Estimates, from a fitted model

The ML-estimated atomic volume characteristic of Cs4 P5 S17 Th2 (P2_1/c) is 29.2 Å³.